Machine-learning estimates (not simulated directly)

1. LiAlS2 (P21): ML-r²SCAN TD derived from the average phonon frequency 541 K
2. AlSi23 (Pm-3n): ML-r²SCAN elastic constant C12 57 GPa